ML estimates.

Task: estimate the ML-r²SCAN+rVV10 result for triclinic Y2GdH3Se3O3 (space group No. 1).
Answer: bulk modulus 59 GPa

Q: What does ML-r2SCAN give for triclinic Cd3Na2GeTe4S2 (space group No. 1)?
A: The bulk modulus is 26.6 GPa.

Q: What does ML-r2SCAN give for hexagonal MgPdLi (space group No. 189)?
A: The bulk modulus is 63 GPa.

Task: estimate the ML-r2SCAN result for Ti5V2B6C3 (space group Cmmm).
Answer: bulk modulus 262 GPa